ML estimates (not simulated directly)

| compound | symmetry | case | theory | ionization energy [eV] |
|---|---|---|---|---|
| (0001)-oriented FeTiSbO6 surface | P-31c | from the bulk band edges | ML-DFT-r2SCAN | 8.56 |